Estimates for ideal, clean interfaces

ML-r²SCAN+rVV10 predicts that the rhombohedral ZnTiO3(0001)/cubic PbSe(111) interface has an ideal work of separation (W_sep) of 0.6 J m⁻².
ML-r²SCAN+rVV10 gives the rhombohedral Zr3O(11-23)/orthorhombic BaPd(010) interface an ideal work of separation (W_sep) of 1.8 J m⁻².
ML-r²SCAN+rVV10 predicts that the tetragonal NiSi3P4(100)/SiO2(100) [P41212] interface has an ideal work of separation (W_sep) of 1.6 J m⁻².
ML-r²SCAN+rVV10 gives the rutile RuO2(110)/cubic CoSi2(110) interface an ideal work of separation (W_sep) of 2.8 J m⁻².
ML-r²SCAN+rVV10 predicts that the cubic Cu3TaS4(100)/scheelite CaWO4(001) interface has an ideal work of separation (W_sep) of 0.8 J m⁻².
ML-r²SCAN+rVV10 gives R3m NiS(11-20) on Fd-3m HfW2(100) an ideal work of separation (W_sep) of 4.4 J m⁻².
ML-r²SCAN+rVV10 gives the cubic HoTl(111)/fcc Cu(100) interface an ideal work of separation (W_sep) of 2.4 J m⁻².
ML-r²SCAN+rVV10 predicts that P63/mmc K3Bi(0001) on P-3m1 SnS2(0001) has an ideal work of separation (W_sep) of 0.6 J m⁻².
ML-r²SCAN+rVV10 gives the hexagonal Hf(0001)/MoSi2-type TaNi2(001) interface an ideal work of separation (W_sep) of 4.8 J m⁻².
ML-r²SCAN+rVV10 gives P6/mmm ThNi2(0001) on Pm-3m Sr3SnO(110) an ideal work of separation (W_sep) of 1.9 J m⁻².
ML-r²SCAN+rVV10 gives the hexagonal Mg(0001)/cubic RhSi(111) interface an ideal work of separation (W_sep) of 2.8 J m⁻².
ML-r²SCAN+rVV10 gives the hexagonal TiB2(10-11)/rock-salt NdS(100) interface an ideal work of separation (W_sep) of 1.9 J m⁻².
ML-r²SCAN+rVV10 predicts that P63/mmc Hf(0001) on P4/nmm NdOCl(001) (remark: this method failed a lab check: work of separation) has an ideal work of separation (W_sep) of 0.9 J m⁻².
ML-r²SCAN+rVV10 predicts that the cubic Pd3Sn(111)/L10 NbIr(101) interface has an ideal work of separation (W_sep) of 3.9 J m⁻².
ML-r²SCAN+rVV10 gives the cubic Cu3Au(111)/cubic YB12(111) interface an ideal work of separation (W_sep) of 3.8 J m⁻².
ML-r²SCAN+rVV10 predicts that the Td-TaIrTe4(001)/cubic BaSnO3(110) interface (remark: this method failed a lab check: work of separation) has an ideal work of separation (W_sep) of 0.4 J m⁻².
ML-r²SCAN+rVV10 gives Pm-3m ScAl3(111) on Pnma SrZnO2(001) (remark: this method failed a lab check: work of separation) an ideal work of separation (W_sep) of 1.6 J m⁻².
ML-r²SCAN+rVV10 gives the cubic YNiBi(110)/δ-ZnCl2(010) interface an ideal work of separation (W_sep) of 1.2 J m⁻².
ML-r²SCAN+rVV10 predicts that the hexagonal Ti(10-10)/orthorhombic PbCl2(001) interface (remark: this method failed a lab check: work of separation) has an ideal work of separation (W_sep) of 1.8 J m⁻².
ML-r²SCAN+rVV10 predicts that the spinel ZnRh2O4(100)/tetragonal NdOBr(001) interface has an ideal work of separation (W_sep) of 1.1 J m⁻².
ML-r²SCAN+rVV10 predicts that the D03 Fe3Si(110)/fcc Pt(100) interface has an ideal work of separation (W_sep) of 5.3 J m⁻².
ML-r²SCAN+rVV10 gives the orthorhombic YGe3(021)/fcc Th(110) interface an ideal work of separation (W_sep) of 2.6 J m⁻².
ML-r²SCAN+rVV10 gives I4/mmm TaNi2(001) on Pmmn Ag3Sn(001) an ideal work of separation (W_sep) of 3.1 J m⁻².
ML-r²SCAN+rVV10 gives CoAl(110) on top of rhombohedral trifluoride-type AlF3(01−12) (remark: this method failed a lab check: a work of adhesion's change between two substrates) a separation work of 0.5 J m⁻².